Predictions of a model fitted to DFT for possibly hypothetical materials (not calculations).

compound; space group; functional; phonon-limited resistivity at 300 K [μΩ cm]
orthorhombic TiFeSi; Pnma, orthorhombic; ML-r²SCAN; 65
hexagonal CuAs; P63/mmc, hexagonal; ML-GGA-PBEsol; 14.3
rhombohedral YPd2Sb2; R-3c, rhombohedral; ML-r²SCAN; 39.3
hexagonal TmAgGe; P63mc, hexagonal; ML-r²SCAN; 41.1
triclinic Sc6PoSe6N3; P1, triclinic; ML-r²SCAN; 78
YTa5Ag2W3; P1; ML-r²SCAN; 46.1
orthorhombic Ba4PdPt4Rh; Immm, orthorhombic; ML-r²SCAN; 40.2
orthorhombic BaZn2; Imma, orthorhombic; ML-r²SCAN; 86
tetragonal SrIn2; P42/mnm, tetragonal; ML-r²SCAN; 32.6
BaSrMg2; P4/mmm; ML-PBEsol + spin-orbit coupling; 33.5
monoclinic Zr8AgPd2C2; C2/m, monoclinic; ML-r²SCAN; 120
trigonal La3Ho9Si6Sn2; P-3m1, trigonal; ML-r²SCAN; 114
Dy2AlS; Cmcm; ML-r²SCAN; 47
Cu4PtGa12; Im-3m; ML-r²SCAN; 16.8
Fe3Po2Sb8Te2Rh3; Amm2; ML-GGA-PBEsol; 85
orthorhombic MnPd2Cu5; Pbam, orthorhombic; ML-PBEsol + spin-orbit coupling; 5.8
Ru5CuSi4; Cmcm; ML-r²SCAN; 11.5
cubic HfVC; F-43m, cubic; ML-r²SCAN; 30.2
Fe7Ni2Ge9Pt2; Pnma; ML-r²SCAN; 57
monoclinic PbPt2Se4; C2/m, monoclinic; ML-GGA-PBEsol; 60
hexagonal ScNi3Zn2; P6/mmm, hexagonal; ML-r²SCAN; 14.5
tetragonal Mn3FeNi8; I41/amd, tetragonal; ML-r²SCAN; 5.6
trigonal Sc3TaN4; P3m1, trigonal; ML-GGA-PBEsol; 32.1
In2Fe15Co33Ge3B6; Fm-3m; ML-r²SCAN; 33.9
tetragonal Se4Pt5; I4/mmm, tetragonal; ML-GGA-PBEsol; 21.0
orthorhombic Y2NiGe6; Amm2, orthorhombic; ML-r²SCAN; 38.9
LaHfNbN3; P21/m; ML-r²SCAN; 88
monoclinic Sr3IrAl3; C2/m, monoclinic; ML-r²SCAN; 63
monoclinic LaAl12Au2Cl; P21/c, monoclinic; ML-PBEsol + spin-orbit coupling; 29.6
tetragonal Sc5Bi4Se; I4/m, tetragonal; ML-PBEsol + spin-orbit coupling; 30.4
hexagonal ErZnGa; P63mc, hexagonal; ML-r²SCAN; 17.4
orthorhombic Ta2CoPt2Rh3; Pbam, orthorhombic; ML-r²SCAN; 22.8